| Crystal | Theory | Remark | Electron barrier from the first layer into the second [eV] |
|---|---|---|---|
| In0.375Ga0.625As0.3125P0.6875–AlGaAs (Al content 93.75%) heterointerface on a (001) GaAs substrate | ML-HSE06 with spin–orbit coupling | this method failed a lab check | 0.10 |
| SiGe (Ge content 84.375%)–Si0.125Ge0.84375Sn0.03125 heterointerface on a (110) Si substrate | ML-HSE06 with spin–orbit coupling | this method failed a lab check | -0.07 |
| Hg0.125Zn0.375Mg0.5S0.4375Se0.5625–Ge heterointerface on a (001) Si0.25Ge0.75 substrate | ML-HSE06 with spin–orbit coupling | this method failed a lab check | 0.06 |
| SiGe (Ge content 87.5%)–Al0.3125Ga0.6875As0.875P0.125 heterointerface on a (110) Ge substrate | ML-HSE06 with spin–orbit coupling | this method failed a lab check | 0.28 |
| GaAs–Si heterointerface on a (001) Si0.25Ge0.75 substrate | ML-HSE06 with spin–orbit coupling | this method failed a lab check | -0.65 |
| Ge/In0.5Al0.5P on Si(001) | ML-HSE06 with spin–orbit coupling | this method failed a lab check | -0.13 |
| InAlAs (In content 75%)–Al0.875Ga0.125As0.0625Sb0.9375 heterointerface on a (001) GaSb substrate | ML-HSE06 with spin–orbit coupling | this method failed a lab check | 1.09 |
| InAlP (In content 50%)–SiGe (Ge content 6.25%) heterointerface on a (001) Si substrate | ML-HSE06 with spin–orbit coupling | this method failed a lab check | -0.19 |
| AlGaAs (Al content 50%)–Al0.1875Ga0.8125As0.875P0.125 heterointerface on a (001) GaAs substrate | ML-HSE06 with spin–orbit coupling | this method failed a lab check | -0.17 |
| AlAs0.875Sb0.125/GaAs0.5Sb0.5 on In0.297Ga0.703As(110) | ML-HSE06 with spin–orbit coupling | this method failed a lab check | -0.06 |
| Cd0.625Mg0.375S0.4375Se0.5625–InAsSb (Sb content 12.5%) heterointerface on a (110) Hg0.375Mg0.625S substrate | ML-HSE06 with spin–orbit coupling | this method failed a lab check | -0.41 |
| AlGaN (Al content 37.5%)–GaSb heterointerface on a (10−10) GaN substrate | ML-HSE06 with spin–orbit coupling | this method failed a lab check | -0.36 |
| GaSb–AlPSb (Sb content 68.75%) heterointerface on a (001) GaSb substrate | ML-HSE06 with spin–orbit coupling | this method failed a lab check | 0.04 |
| SiGe (Ge content 87.5%)–SiGe (Ge content 15.625%) heterointerface on a (001) Cd0.375Mg0.625S substrate | ML-HSE06 with spin–orbit coupling | this method failed a lab check | -0.51 |
| In0.125Ga0.875As0.75P0.25–Al0.3125Ga0.6875As0.875Sb0.125 heterointerface on a (001) InP substrate | ML-HSE06 with spin–orbit coupling | this method failed a lab check | 0.25 |
| CdSe0.1875Te0.8125/Hg0.125Mg0.875Te on InSb(110) | ML-HSE06 with spin–orbit coupling | this method failed a lab check | 0.83 |
| ZnCdTe (Zn content 6.25%)–Hg0.25Cd0.75S0.0625Te0.9375 heterointerface on a (001) CdS substrate | ML-HSE06 with spin–orbit coupling | this method failed a lab check | -0.36 |
| GaAsSb (Sb content 6.25%)–GaSb heterointerface on a (001) InP substrate | ML-HSE06 with spin–orbit coupling | this method failed a lab check | 0.69 |
| Al0.3125Ga0.6875As0.375Sb0.625/GaSb on GaSb(001) | ML-HSE06 with spin–orbit coupling | this method failed a lab check | 0.10 |
| AlSb–InP heterointerface on a (001) InAs substrate | ML-HSE06 with spin–orbit coupling | this method failed a lab check | -0.93 |
| In0.6875Ga0.3125Sb/Hg0.6875Zn0.3125Se0.0625Te0.9375 on InP(001) | ML-HSE06 with spin–orbit coupling | this method failed a lab check | -0.34 |
| In0.25Ga0.75As0.6875Sb0.3125/InAs0.6875P0.3125 on InP(001) | ML-HSE06 with spin–orbit coupling | this method failed a lab check | -0.23 |
| Al0.75Ga0.25N/In0.125Al0.375Ga0.5N on In0.0625Ga0.9375N(10−10) | ML-HSE06 with spin–orbit coupling | this method failed a lab check | -0.71 |
| InAlAs (In content 93.75%)–Al0.9375Ga0.0625As0.625Sb0.375 heterointerface on a (001) Al0.75Ga0.25As substrate | ML-HSE06 with spin–orbit coupling | this method failed a lab check | 0.66 |
| Cd0.75Mg0.25Se/In0.1875Al0.8125As0.5625Sb0.4375 on GaSb(110) | ML-HSE06 with spin–orbit coupling | this method failed a lab check | 0.75 |
| AlSb–InGaSb (In content 25%) heterointerface on a (001) In0.5Al0.5As substrate | ML-HSE06 with spin–orbit coupling | this method failed a lab check | -0.11 |
| InAs–GaAsSb (Sb content 43.75%) heterointerface on a (001) InP substrate | ML-HSE06 with spin–orbit coupling | this method failed a lab check | 0.58 |
| InP–In0.3125Al0.1875Ga0.5As heterointerface on a (110) Hg0.5Mg0.5Se substrate | ML-HSE06 with spin–orbit coupling | this method failed a lab check | -0.12 |
| In0.125Al0.875N/Al0.625Ga0.375N on ZnO(10−10) | ML-HSE06 with spin–orbit coupling | this method failed a lab check | 0.08 |
| Al0.375Ga0.625As0.75P0.25/In0.6875Al0.3125P on GaAs(001) | ML-HSE06 with spin–orbit coupling | this method failed a lab check | -0.04 |
| Al0.625Ga0.375As0.8125Sb0.1875–In0.1875Al0.8125As0.5625Sb0.4375 heterointerface on a (001) InP substrate | ML-HSE06 with spin–orbit coupling | this method failed a lab check | 0.15 |
| ZnCdSe (Zn content 31.25%)–InAlAs (In content 50%) heterointerface on a (001) GaAs substrate | ML-HSE06 with spin–orbit coupling | this method failed a lab check | 0.62 |